These calculated values have been blurred a little, so none is exact

When the Ti_Hf–Al_Si pair in zircon-type HfSiO₄ is calculated with approximate HSE06, the binding energy (positive if they attract) (Al_Si(-1) + Ti_Hf(-2) → Al_Si–Ti_Hf(-3)) is -0.82 eV.
When O on As's site next to a vacancy of Al in zinc-blende AlAs (F-43m) is calculated with approximate HSE06, the transition level above valence band (-1/-2) is 1.32 eV.
When the Oᵢ–Ge_Si pair in beta-Si₃N₄ (#176) is calculated with approximate HSE06 (remark: the host may rearrange around Ge_Si–O_i(-2); the host may rearrange around O_i(-2)), the binding energy (positive if they attract) (Fermi level at mid-gap) is 0.21 eV.
We ran approximate HSE06 on the point defect Vac_Ge in tetragonal GeO₂ (remark: v_Ge(-4) may not be converged; v_Ge can rearrange into a lower defect) and found that its transition level below conduction band (-3/-4) is 1.65 eV.
When C on N's site next to interstitial F in wurtzite GaN (P63mc) is calculated with approximate HSE06 (remark: C_N–F_i(+1) can rearrange into a lower defect; the host may rearrange around C_N–F_i(+1); C_N–F_i can rearrange into a lower defect), the transition level above valence band (+1/0) is 0.93 eV.
When the Fᵢ–Al_Si pair in alpha-quartz SiO₂ (#154) is calculated with approximate HSE06 (remark: Al_Si–F_i(0) can rearrange into a lower defect; Al_Si–F_i can rearrange into a lower defect; F_i can rearrange into a lower defect), the binding energy (positive if they attract) (Al_Si(0) + F_i(0) → Al_Si–F_i(0)) is 1.28 eV.
We ran approximate HSE06 on the Y_Zr–Hf_Zr pair in baddeleyite (ZrO₂) and found that its transition level above valence band (0/-1) is 0.72 eV.
When N on O's site next to a vacancy of O in HfZrO4 (Pc) (an ordered alloy) is calculated with approximate HSE06 (remark: a level of N_O–v_O may be missing), the transition level above valence band (+3/+1) is 2.42 eV.
When Br hopping between interstitial positions in Sc₂O₃ (scandium oxide) (#206) (bixbyite, +1 charge state) is calculated with approximate HSE06, the migration barrier (in all three dimensions) is 1.58 eV.
We ran approximate HSE06 on the Sn_In–Hf_In pair in bixbyite In₂O₃ (#206) and found that its binding energy (positive if they attract) (between neutral defects) is -0.61 eV.
We ran approximate r2SCAN on C migration by the interstitial mechanism in TiN (Fm-3m) (rock-salt) and found that its migration barrier (in all three dimensions) is 1.7 eV.
We ran approximate HSE06 on C on O's site next to Hf on Al's site in alpha-Al2O3 (R-3c) (remark: C_O–Hf_Al(+5) may not be converged; the host may rearrange around C_O–Hf_Al(+5); C_O(+4) may not be converged) and found that its binding energy (positive if they attract) (C_O(+4) + Hf_Al(+1) → C_O–Hf_Al(+5)) is -1.27 eV.
We ran approximate HSE06 on F on O's site next to N on O's site in HfO2 (Pca21) (remark: the host may rearrange around F_O–N_O(+6); F_O–N_O(+6) may not be converged; F_O–N_O(+5) may not be converged) and found that its transition level above valence band (+6/+5) is 0.4 eV.
When Si hopping between interstitial positions in Y₃Al₅O₁₂ (yttrium aluminum oxide) (#230) (garnet, +2 charge state) is calculated with approximate r2SCAN (remark: 1 of the search's elastic bands or relaxations gave no result, which could hide a lower path; In r2SCAN a form with the displaced host atom further from the guest, or the host further rearranged, lies up to 0.4 eV below the lowest compact form), the migration barrier (in all three dimensions) is 1.13 eV.
We ran approximate HSE06 on O on C's site next to Sc on Si's site in 4H-SiC (P63mc) and found that its transition level above valence band (0/-1) is 2.72 eV.
When N on O's site next to interstitial H in rutile SnO2 (P42/mnm) is calculated with approximate HSE06 (remark: N_O–H_i(+5) may not be converged; the host may rearrange around N_O–H_i(+5)), the transition level above valence band (+5/+2) is 0.4 eV.
We ran approximate HSE06 on the Oᵢ–Si_La pair in A-type La₂O₃ (remark: the host may rearrange around Si_La–O_i(-3)) and found that its binding energy (positive if they attract) (Fermi level at the conduction band's bottom) is 0.6 eV.
We ran approximate HSE06 on the Fᵢ–Vac_Ca pair in fluorite CaF₂ (remark: the host may rearrange around v_Ca(0)) and found that its binding energy (positive if they attract) (v_Ca(0) + F_i(0) → v_Ca–F_i(0)) is 1.04 eV.
When the Si_B–As_B pair in cubic BAs is calculated with approximate HSE06, the binding energy (positive if they attract) (As_B(+2) + Si_B(+1) → As_B–Si_B(+3)) is -0.71 eV.
When the Si_B–N_B pair in h-BN is calculated with approximate HSE06 (remark: the host may rearrange around N_B–Si_B(0)), the transition level above valence band (+1/0) is 2.84 eV.
We ran approximate r2SCAN on Ta hopping between interstitial positions in ZnO (zinc oxide) (#186) (wurtzite, +3 charge state) (remark: In r2SCAN a form with the displaced host atom further from the guest, or the host further rearranged, lies up to 0.6 eV below the lowest compact form; In r2SCAN, at the highest saddle, a mostly filled level lies 0.18 eV above the host's conduction edge, so with that method's gap the defect may not hold this charge there) and found that its migration barrier (within the (0 0 1) plane) is 1.15 eV.
We ran approximate HSE06 on Ge on Al's site next to Zr on Al's site in wurtzite AlN (P63mc) and found that its binding energy (positive if they attract) (Ge_Al(-1) + Zr_Al(0) → Ge_Al–Zr_Al(-1)) is 1.22 eV.
We ran approximate HSE06 on N on O's site next to a vacancy of Cu in Cu2O (Pn-3m) and found that its transition level above valence band (0/-1) is 0.51 eV.
When the Zn_Si–Ge_Si pair in diamond cubic Si (#227) is calculated with approximate HSE06, the binding energy (positive if they attract) (Fermi level at the valence band's top) is 0.01 eV.
When the Vac_Ga–Si_Ga pair in CuAu-type GaInAs₂ (ordered alloy structure) is calculated with approximate HSE06 (remark: Si_Ga–v_Ga(-2) can rearrange into a lower defect; Si_Ga–v_Ga can rearrange into a lower defect), the transition level above valence band (-1/-2) is -0.04 eV.
We ran approximate HSE06 on Sc on Mg's site next to a vacancy of Mg in MgO (Fm-3m) and found that its binding energy (positive if they attract) (Sc_Mg(+1) + v_Mg(-2) → Sc_Mg–v_Mg(-1)) is 1.12 eV.
When Mn hopping between interstitial positions in WS₂ (tungsten sulfide) (#194) (bulk 2H, neutral, unpaired electrons: 3) is calculated with approximate r2SCAN (remark: In r2SCAN, at the highest saddle, 1.0 electrons are in levels that lie above the host's conduction edge or under 0.15 eV below it, so they may be the host's, and the defect may not hold this charge there), the migration barrier (within the (0 0 1) plane) is 0.13 eV.
We ran approximate HSE06 on the Sn_Ga–Cu_Ga pair in zinc blende GaAs and found that its transition level above valence band (0/-1) is 0.22 eV.
When Ge on Y's site next to Ge on Y's site in cubic Y2O3 (Ia-3) is calculated with approximate HSE06 (remark: some electrons of Ge_Y–Ge_Y(-4) may be the host's own; the host may rearrange around Ge_Y–Ge_Y(-4)), the transition level above valence band (-2/-4) is 5.12 eV.
We ran approximate HSE06 on the Si_Ga–O_P pair in zinc blende GaP (remark: O_P–Si_Ga(-2) has rearranged away from the named sites) and found that its binding energy (positive if they attract) (O_P(-1) + Si_Ga(+1) + 2 e⁻ → O_P–Si_Ga(-2)) is 1.62 eV.
When the Cl_O–Ca_Ga pair in beta-Ga₂O₃ is calculated with approximate HSE06, the binding energy (positive if they attract) (Ca_Ga(0) + Cl_O(+1) → Ca_Ga–Cl_O(+1)) is 0.26 eV.
We ran approximate r2SCAN on Br hopping between interstitial positions in LaAlO₃ (lanthanum aluminum oxide) (#167) (rhombohedral, -1 charge state) and found that its migration barrier (in all three dimensions) is 1.5 eV.